Output of a DFT surrogate for materials that may not exist:

Formula & Symmetry & Theory & Mass-specific isochoric heat capacity at 298 K [kJ/(kg K)] \\
\hline
tetragonal As3C & P-4m2, #115 & ML-r2SCAN & 0.353 \\
trigonal NbTi2C3 & P-3m1, #164 & ML-r2SCAN & 0.470 \\
orthorhombic Al5Co6Si & Cmmm, #65 & ML-r2SCAN & 0.494 \\
InSnF7 & P21 & ML-r2SCAN & 0.512 \\
monoclinic Mg4Cu11O15 & Pm, #6 & ML-r2SCAN & 0.572 \\
tetragonal Cu2FeMgF9 & P4_2/mnm, #136 & ML-r²SCAN+U & 0.717 \\
tetragonal TiSnSe4 & P-42c, #112 & ML-r²SCAN+rVV10 & 0.293 \\
monoclinic Ga2MnCaS6 & C2/c, #15 & ML-r2SCAN & 0.530 \\
tetragonal SnRh6Ta & P4/mmm, #123 & ML-r2SCAN & 0.206 \\
NaBiTiO4 & Pnma & ML-r2SCAN & 0.406 \\
orthorhombic Pt3InMnNO7 & Pmc2_1, #26 & ML-r2SCAN & 0.273 \\
trigonal MgCuYP2 & P3m1, #156 & ML-r2SCAN & 0.476 \\